Ru3B4 (space group Immm) by ML-DFT (r2SCAN) => size of the spin polarisation at Fermi level 2.2 %
Br2CsFr (space group R-3m) by ML-r²SCAN+rVV10 => distance to the next valence band 0.002 eV
Hg2MoO7Te (space group P21) by ML-DFT (r2SCAN) => mean sound speed 1.79 km/s
Pt6Rh5W (space group Immm) by ML-DFT (r2SCAN) => interband ε2 (1.5 eV) 49.7
Y6Pd2Sn (space group P4/nmm) by ML-DFT (r2SCAN) => rms Fermi velocity 2.03 ×10⁵ m/s
Ga2Mg2Ni3 (space group R-3m) by ML-DFT (r2SCAN) => mean sound speed 3.25 km/s
BGa3N4 (space group P-43m), T/K = 300 by ML-DFT (r2SCAN) => median speed (heat carriers) 4.55 km/s
CaCu2(BO3)2 (space group I-42m) by ML-hybrid DFT (HSE06) => electronic polarisability 12.2 Å³ per formula unit
Au8Cs3SeY2 (space group P4/mmm) by ML-r²SCAN+rVV10 => interband ε2 (5 eV) 5.22
Mn3N4 (space group Pnnm) by ML-DFT (r2SCAN) => density 5.28 g/cm³
AgF6HgRb (space group P312) by ML-DFT (r2SCAN) => predicted least direct gap 1.53 eV
Zr3Co8Cu (space group R3m) by ML-DFT (r2SCAN) => lowest plasma frequency 2.40 eV